Machine-learning estimates for materials that may not exist (not calculations).

crystal  functional  remark  n-type Schottky barrier height [eV]
ZrNi2Si2–N-terminated diamond(100) interface  ML-r2SCAN with HSE06 band edges  this method failed a lab check  3.26
AgZn–c-BN(110) interface  ML-r2SCAN with HSE06 band edges  this method failed a lab check  2.01
PtSn2 on GaSb(001)  ML-r2SCAN with HSE06 band edges  this method failed a lab check  0.42
Ta2C–AlSb(001) interface  ML-r2SCAN with HSE06 band edges  this method failed a lab check  0.90
Re2P–BAs(110) interface  ML-r2SCAN with HSE06 band edges  this method failed a lab check  1.39
HfGe on β-Ga2O3(-201)  ML-r2SCAN with HSE06 band edges  this method failed a lab check  -0.20
YAu–6H-SiC(0001) interface  ML-r2SCAN with HSE06 band edges  this method failed a lab check  1.15
ZrVSi–Si(110) interface  ML-r2SCAN with HSE06 band edges  this method failed a lab check  0.35
Ti2Pd–β-Ga2O3(001) interface  ML-r2SCAN with HSE06 band edges  this method failed a lab check  -0.11
NbPd3 on CdS(0001)  ML-r2SCAN with HSE06 band edges  this method failed a lab check  0.07
Hf4CuSi4–β-Ga2O3(100) interface  ML-r2SCAN with HSE06 band edges  this method failed a lab check  0.11
ScAg–Ge(111) interface  ML-r2SCAN with HSE06 band edges  this method failed a lab check  0.31
MoB on diamond(001)  ML-r2SCAN with HSE06 band edges  this method failed a lab check  4.50
Y3Au2 on 6H-SiC(000-1)  ML-r2SCAN with HSE06 band edges  this method failed a lab check  1.47
ScNi2Ga–AlSb(001) interface  ML-r2SCAN with HSE06 band edges  this method failed a lab check  0.69
RhSn–α-Ga2O3(0001) interface  ML-r2SCAN with HSE06 band edges  this method failed a lab check  1.55
LaCu2–AlSb(001) interface  ML-r2SCAN with HSE06 band edges  this method failed a lab check  0.57
W2B–4H-SiC(000-1) interface  ML-r2SCAN with HSE06 band edges  this method failed a lab check  1.34
Mg2La on SiGe(001)  ML-r2SCAN with HSE06 band edges  this method failed a lab check  0.35
Fe3Sn–3C-SiC(100) interface  ML-r2SCAN with HSE06 band edges  this method failed a lab check  0.42
RhSi–β-Ga2O3(001) interface  ML-r2SCAN with HSE06 band edges  this method failed a lab check  0.51
LaSe–diamond(100) interface  ML-r2SCAN with HSE06 band edges  this method failed a lab check  4.26
V3B2–InAs(100) interface  ML-r2SCAN with HSE06 band edges  this method failed a lab check  -0.36
NbB–AlN(000-1) interface  ML-r2SCAN with HSE06 band edges  this method failed a lab check  1.98
CoZn13 on diamond(111)  ML-r2SCAN with HSE06 band edges  this method failed a lab check  4.33
Au5Sn–Ge(110) interface  ML-r2SCAN with HSE06 band edges  this method failed a lab check  0.69
ScAu–4H-SiC(000-1) interface  ML-r2SCAN with HSE06 band edges  this method failed a lab check  1.46
WIr–Si(100) interface, with interfacial Er  ML-r2SCAN with HSE06 band edges  this method failed a lab check; 4f levels left out  0.48
Ti2Pd–ZnTe(001) interface  ML-r2SCAN with HSE06 band edges  this method failed a lab check  1.19
HfRh3–α-Ga2O3(0001) interface  ML-r2SCAN with HSE06 band edges  this method failed a lab check  0.55
Rh2Si–β-Ga2O3(001) interface  ML-r2SCAN with HSE06 band edges  this method failed a lab check  0.69
Sr–diamond(100) interface  ML-r2SCAN with HSE06 band edges  this method failed a lab check  4.24